Estimated by a model fitted to DFT

diamond cubic Si (space group Fd$\bar{3}$m, cubic), Be$_{i}$-V$_{Si}$ | ML-HSE06 (remark: shallow levels aren't counted) | transition level below conduction band (0/-1) 0.2 eV
2H-AlN, Re$_{Al}$-C$_{N}$ | ML-predicted HSE06 (remark: shallow levels aren't counted) | transition level below conduction band (+2/+1) 4.44 eV
wurtzite BeO, V$_{Be}$-Lu$_{Be}$ | surrogate HSE06 (remark: shallow levels aren't counted) | transition level below conduction band (+1/0) 8.03 eV
α-quartz SiO$_{2}$, Re$_{Si}$-Mg$_{Si}$ | ML-HSE06 (remark: shallow levels aren't counted) | transition level below conduction band (+2/+1) 6.64 eV
monoclinic HfO2 (space group P21/c), interstitial Hf next to interstitial N | surrogate HSE06 (remark: shallow levels aren't counted) | transition level below conduction band (+1/0) 1.7 eV
beta-Ga2O3 (space group C2/m), C on O's site next to N on O's site | ML-predicted HSE06 (remark: shallow levels aren't counted) | transition level below conduction band (+4/+3) 3.23 eV
cubic GaSb, C$_{i}$-Lu$_{Ga}$ | ML-predicted HSE06 (remark: shallow levels aren't counted) | transition level below conduction band (0/-2) 0.08 eV
4H-SiC, Co$_{i}$-Sn$_{Si}$ | ML-predicted HSE06 (remark: shallow levels aren't counted) | transition level below conduction band (+2/+1) 2.58 eV
zinc-blende ZnSe (space group F$\bar{4}$3m, cubic), In$_{Zn}$-Br$_{Se}$ | estimated HSE06 (remark: shallow levels aren't counted) | transition level below conduction band (+2/0) 0.21 eV